Machine-learning estimates, not calculations

According to ML-r2SCAN+rVV10, Ca2AsI(10-11) (R-3m) with a Co2MnSi(110) (Fm-3m) overlayer (remark: this method failed a lab check: work of separation) has an interfacial work of separation of 0.9 J/m2.
According to ML-r2SCAN+rVV10, NdOBr(001) (P4/nmm) with a CoSi(100) (P213) overlayer (remark: this method failed a lab check: work of separation) has an interfacial work of separation of 0.4 J/m2.
At the ML-r2SCAN+rVV10 level, Fe2B(001) (I4/mcm) with a Ta4N5(001) (I4/m) overlayer shows an interfacial work of separation of 3.2 J/m2.
According to ML-r2SCAN+rVV10, HfO2(11-1) (P21/c) with a TiGa3(101) (I4/mmm) overlayer (remark: this method failed a lab check: work of separation) has an interfacial work of separation of 1.1 J/m2.
According to ML-r2SCAN+rVV10, Pm-3m SrMg(110) on Pm-3m ZrRu(110) has an interfacial work of separation of 2.2 J/m2.
At the ML-r2SCAN+rVV10 level, V(100) (Im-3m) with a RuAl(111) (Pm-3m) overlayer shows an interfacial work of separation of 5.8 J/m2.
According to ML-r2SCAN+rVV10, Bi(0001) (R-3m) with a Ta2N(0001) (P-31m) overlayer has an interfacial work of separation of 1.6 J/m2.
According to ML-r2SCAN+rVV10, CdF2(110) (Fm-3m) with a ZnGeAs2(110) (I-42d) overlayer has an interfacial work of separation of 1.2 J/m2.
At the ML-r2SCAN+rVV10 level, Ir(110) (Fm-3m) with a ZrB2(0001) (P6/mmm) overlayer shows an interfacial work of separation of 6.5 J/m2.
According to ML-r2SCAN+rVV10, Sm2O2S(0001) (P-3m1) with a CuAu3(100) (Pm-3m) overlayer (remark: this method failed a lab check: work of separation) has an interfacial work of separation of 1.1 J/m2.
According to ML-r2SCAN+rVV10, Cmcm Fe3Al2Si4(010) on C2/m Hf2Te(100) has an interfacial work of separation of 2.5 J/m2.
At the ML-r2SCAN+rVV10 level, Mo2GaC(10-10) (P63/mmc) with a TaP(101) (I41md) overlayer shows an interfacial work of separation of 2.5 J/m2.
At the ML-r2SCAN+rVV10 level, AgGaS2(101) (I-42d) with a CdCl2(0001) (R-3m) overlayer shows an interfacial work of separation of 0.2 J/m2.
At the ML-r2SCAN+rVV10 level, a film of Al3Sc(111) on B-terminated rhombohedral MoB2-structured MoB2(0001) (remark: this method has passed no lab check, and failed one on pairs that react) shows an interfacial work of separation of 3 J/m2.
According to ML-r2SCAN+rVV10, ScTaO4(110) (P2/c) with a KAlF4(001) (P4/mbm) overlayer has an interfacial work of separation of 0.4 J/m2.
At the ML-r2SCAN+rVV10 level, AgAlS2(101) (I-42d) with a NdZn(110) (Pm-3m) overlayer (remark: this method failed a lab check: work of separation) shows an interfacial work of separation of 1.8 J/m2.
According to ML-r2SCAN+rVV10, Rh(111) on V-ended VB2(0001) (aluminium diboride structure) (remark: this method has passed no lab check, and failed one on pairs that react) has an interfacial work of separation of 6.2 J/m2.
At the ML-r2SCAN+rVV10 level, MnPd(110) (P4/mmm) with a Na(100) (Im-3m) overlayer shows an interfacial work of separation of 1.4 J/m2.
According to ML-r2SCAN+rVV10, Al2O3(01-12) (R-3c) with an YB2(10-11) (P6/mmm) overlayer (remark: this method failed a lab check: work of separation) has an interfacial work of separation of 1.8 J/m2.
At the ML-r2SCAN+rVV10 level, ZnGeP2(100) (I-42d) with a CaSnO3(010) (Pnma) overlayer shows an interfacial work of separation of 1.4 J/m2.
According to ML-r2SCAN+rVV10, ZrPtGe(001) (Pnma) with a CuMnAs(001) (P4/nmm) overlayer has an interfacial work of separation of 3.2 J/m2.
At the ML-r2SCAN+rVV10 level, ZrO2(110) (Pca21) with a CoGe(100) (C2/m) overlayer (remark: this method failed a lab check: work of separation) shows an interfacial work of separation of 1.8 J/m2.
At the ML-r2SCAN+rVV10 level, FeNi3(100) (Pm-3m) with a TaAs2(10-1) (C2/m) overlayer shows an interfacial work of separation of 3.1 J/m2.
At the ML-r2SCAN+rVV10 level, F-43m ZnSe(111)B on F-43m GaAs(111)A shows an interfacial work of separation of 1.7 J/m2.